Approximate values from a learned model for materials that may not exist (not simulated directly).

We ran ML-HSE06+D3 on Ca4Ag24Sn4Se20S3 (R-3m) and found that its estimated bandgap is 0.14 eV.

We ran ML-r2SCAN meta-GGA on melt-quenched amorphous (HfO2)0.66(SrO)0.34 (remark: a learned potential made the glass) and found that its total dielectric constant (electronic + ionic) is 16.1.

When Li4Ba6Ni2NF17 (P-1) is calculated with ML-r2SCAN meta-GGA, the G-modulus is 34.2 GPa.

We ran ML-r2SCAN meta-GGA on Zr2MnIr3 (P3) and found that its formation energy per atom is -0.81 eV/atom.

We ran ML-r2SCAN+rVV10 on Mg3Be4Zn6Hg2Se3S12 (P-1) and found that its G-modulus is 31.2 GPa.

We ran ML-r2SCAN+rVV10 on a (111)-oriented surface of Ti3Al (Pm-3n) and found that its WF is 3.72 eV.

We ran ML-r2SCAN meta-GGA on the (001) surface of TaIr (P4/nmm) and found that its specific surface energy is 2.41 J m⁻².

We ran ML-r2SCAN+rVV10 with HSE06 band edges on the Cu2SnTe3(010) (Imm2)/thallium chloride (100) (Pm-3m) interface (remark: this method failed a lab check) and found that its n-type Schottky barrier height is 1.33 eV.